Q: What does ML-DFT-r2SCAN give for AgLa(SeO4)2 in C2/m?
A: The total (electronic + ionic) dielectric constant is 10.3.

Task: estimate the ML-r2SCAN+rVV10 result for amorphous Ge66Pt34 oxynitride with 24% N (remark: a learned potential made the glass).
Answer: formation energy per atom -1.35 eV atom⁻¹

Task: estimate the ML-DFT-r2SCAN result for Cd3Ta on amorphous SiO2 (remark: a learned potential made the glass).
Answer: unrelaxed W_sep 0.18 J/m^2

Task: estimate the ML-r2SCAN+rVV10 result for Ba3Ag2Mn2P4 in P-3m1 (remark: without LO-TO splitting).
Answer: highest Γ-point phonon frequency 289 cm^-1

Q: What does ML-r2SCAN+rVV10 give for amorphous In79Sn9Ga8Si4 oxide (remark: a learned potential made the glass)?
A: The Young's modulus (Y) is 109 GPa.

Task: estimate the ML-DFT-HSE06 result for the (011) SiTeS surface in P21/c (from the bulk band edges).
Answer: ionisation energy 6.16 eV

Task: estimate the ML-r2SCAN+rVV10 result for the (20-1) Na2In2S3 surface in C2/m.
Answer: ionisation energy 4.28 eV

Q: What does ML-DFT-r2SCAN give for Fe13P3 in Pm-3m?
A: The estimated VBM–CBM gap is 0.00 eV.

Q: What does ML-r2SCAN with HSE06 band edges give for potassium/AlGaN2 (000-1) (remark: this method failed a lab check)?
A: The electron injection barrier is 3.31 eV.

Q: What does ML-r2SCAN+rVV10 give for the (011) La2YTe4 surface in Imma?
A: The electron work function is 3.68 eV.

Task: estimate the ML model of the study of adsorption in HSE06 (starting from r2SCAN's structures) result for the (211) Ni2B surface in I4/mcm.
Answer: ΔE_ads(CH3) at the HSE06 level 0.31 eV

Q: What does ML-r2SCAN+rVV10 give for Ba5Ga3Bi5As2Se20 in P21/m?
A: The effective mass of electrons is 0.48 m_0.